Surrogate-model predictions

Formula & Functional & Remark & Work of separation [J/m²] \\
\hline
tetragonal In(110) on cubic Mo(110) & ML-predicted r²SCAN+rVV10 & - & 2.81 \\
hexagonal Hf(10-11) on cubic Pd(100) & ML-predicted r²SCAN+rVV10 & - & 5.6 \\
monoclinic Nb6C5(11-1) on hexagonal Dy(10-10) & ML-predicted r²SCAN+rVV10 & - & 3.37 \\
cubic Fe(110) on monoclinic NbTe2(20-1) & ML-predicted r²SCAN+rVV10 & - & 1.75 \\
Fm-3m Ag(110) on R-3m CaGa2As2(11-20) & ML-predicted r²SCAN+rVV10 & this method failed a lab check: work of separation & 1.35 \\
cubic Cu15Si4(100) on tetragonal TaP(001) & ML-predicted r²SCAN+rVV10 & - & 4.24 \\
cubic Cu(100) on orthorhombic SrCaGe(101) & ML-predicted r²SCAN+rVV10 & this method failed a lab check: work of separation & 1.84 \\
cubic YIr2(100) on cubic BeS(100) & ML-predicted r²SCAN+rVV10 & this method failed a lab check: work of separation & 2.04 \\
monoclinic Pt3Si(11-1) on monoclinic CaGa4O7(100) & ML-predicted r²SCAN+rVV10 & this method failed a lab check: work of separation & 1.89 \\
P63/mmc MoS2(0001) on Fm-3m Na2Se(110) & ML-predicted r²SCAN+rVV10 & - & 0.27 \\
cubic Cu(111) on orthorhombic Hf3AlN(001) & ML-predicted r²SCAN+rVV10 & - & 3.36 \\
LaOBr(001)–K(110) interface & ML-predicted r²SCAN+rVV10 & this method failed a lab check: a work of adhesion's change between two substrates & 0.35 \\
trigonal SiO2(10-10) on rhombohedral GaGeTe(0001) & ML-predicted r²SCAN+rVV10 & - & 0.38 \\
hexagonal YB2(11-20) on tetragonal SnO2(110) & ML-predicted r²SCAN+rVV10 & this method failed a lab check: work of separation & 2.09 \\
orthorhombic TiSi(001) on tetragonal Ti3Ge(101) & ML-predicted r²SCAN+rVV10 & - & 3.18 \\
P6/mmm YB2(10-11) on P63/mmc NbSe2(0001) & ML-predicted r²SCAN+rVV10 & - & 1.78 \\